Predictions of a model fitted to DFT (not first-principles results):

crystal	space group	system	method	remark	result
Ag₂MgS₄Sn	Pc	Mg on the Sn site (Mg_Sn)	ML-r2SCAN+rVV10 with HSE06 band edges	further charges may be stable	(0/-1) charge transition level above the VBM 0.56 eV
AlGaAs (81.25% Al)–InGaAs (56.25% In) heterointerface on GaP(110)	-	-	ML-HSE06+SOC	this method failed a lab check	conduction band step from Al₀.₈₁₂₅Ga₀.₁₈₇₅As to In₀.₅₆₂₅Ga₀.₄₃₇₅As -0.25 eV
EuHoIr₂Tc₂	P2/m	-	ML-DFT-r2SCAN	-	shear modulus of elasticity 47.4 GPa
CHfSbZr	P6₃mc	-	ML-DFT-r2SCAN	-	Drude plasma energy ħΩ_p 4.94 eV
Mg₂S₄Si	Pnma	neutral S-site vacancy (V_S), S-rich	ML-DFT-r2SCAN	-	defect formation energy 3.11 eV
Ca₂MnN₃	C2/c	-	ML-DFT-r2SCAN	-	hole effective mass m_p* 2.18 m₀
melt-quenched amorphous Ge₂₄Si₉Te₄₈Se₁₉ (at.%)	-	-	ML-DFT-HSE06	a learned potential made the glass	predicted gap without tail states 1.51 eV
SiGe (90.625% Ge)–Al₀.₆₂₅Ga₀.₃₇₅P₀.₅Sb₀.₅ heterointerface on Si₀.₅Ge₀.₅(001)	-	-	ML-HSE06+SOC	this method failed a lab check	conduction band step from Si₀.₀₉₃₇₅Ge₀.₉₀₆₂₅ to Al₀.₆₂₅Ga₀.₃₇₅P₀.₅Sb₀.₅ -0.13 eV